Properties predicted by machine learning for real and hypothetical materials (not first-principles results)

ML-r2SCAN+rVV10 run on Pb5S2I6 (2L) (remark: this method failed a lab check) finished: work of separation = 0.22 J/m²
ML-r2SCAN+rVV10 run on Mg2Tl2Te5 (2L) (remark: this method failed a lab check) finished: work of separation = 0.29 J/m²
ML-r2SCAN+rVV10 run on AlGeTe (2L) (remark: this method failed a lab check) finished: work of separation = 0.24 J/m²
ML-r2SCAN+rVV10 run on NbPdTe5 (2L) (remark: this method failed a lab check) finished: work of separation = 0.36 J/m²
ML-r2SCAN+rVV10 run on MnGeTe3 (2L) (remark: this method failed a lab check) finished: work of separation = 0.33 J/m²
ML-r2SCAN+rVV10 run on AgI (2L) (remark: this method failed a lab check) finished: work of separation = 0.24 J/m²
ML-r2SCAN+rVV10 run on bilayer Hf3IrS8 (remark: this method failed a lab check) finished: work of separation = 0.32 J/m²
ML-r2SCAN+rVV10 run on BaBr2 (2L) (remark: this method failed a lab check) finished: work of separation = 0.26 J/m²
ML-r2SCAN+rVV10 run on bilayer CoS2 (remark: this method failed a lab check) finished: work of separation = 0.71 J/m²
ML-r2SCAN+rVV10 run on bilayer TcI3 (remark: this method failed a lab check) finished: work of separation = 0.24 J/m²
ML-r2SCAN+rVV10 run on AgAlAs2Se6 (2L) (remark: this method failed a lab check) finished: work of separation = 0.27 J/m²
ML-r2SCAN+rVV10 run on NiSeO3 (2L) (remark: this method failed a lab check) finished: work of separation = 0.34 J/m²
ML-r2SCAN+rVV10 run on bilayer AsI3 (remark: this method failed a lab check) finished: work of separation = 0.21 J/m²
ML-r2SCAN+rVV10 run on Ta3IrSe8 (2L) (remark: this method failed a lab check) finished: work of separation = 0.34 J/m²
ML-r2SCAN+rVV10 run on CrBr3 (2L) (remark: this method failed a lab check) finished: work of separation = 0.20 J/m²
ML-r2SCAN+rVV10 run on PtF4 (2L) (remark: this method failed a lab check) finished: work of separation = 0.31 J/m²